A fitted model's guesses for possibly hypothetical materials (not first-principles results).

compound	symmetry	system	theory	result
CaTiMn2Ga	I-4m2	-	ML-r2SCAN	Young's modulus 88 GPa
ScLuYLaSe2O4	Cmcm, orthorhombic	T/K = 300	ML-r2SCAN	frequency below which heat is carried (90%) 290 cm-1